# Neural-network predictions for possibly hypothetical materials (not calculations)

When PaAlO₄ in I4₁/amd is calculated with ML-HSE06, the predicted band-gap energy is 4.43 eV.
We ran ML-HSE06 on RbF·H₂O in C2/m and found that its predicted band-gap energy is 7.35 eV.
We ran ML-HSE06 on KBeSb in I4/mmm and found that its predicted band-gap energy is 1.35 eV.
When AgCaTeI in R-3m is calculated with ML-HSE06, the predicted band-gap energy is 2.73 eV.
We ran ML-GW (G0W0@HSE06) on Al₄CaLi₆K₂Si₂S₁₅ in P-1 and found that its predicted band-gap energy is 5.81 eV.
We ran ML-HSE06 on Sr11MnSb8 in Fd-3m and found that its predicted band-gap energy is 1.44 eV.
We ran ML-HSE06 on AgTaSe3 in P21/c and found that its predicted band-gap energy is 0.67 eV.
When C₁₈H₁₅ClN₂ in P-1 is calculated with ML-HSE06, the predicted band-gap energy is 3.46 eV.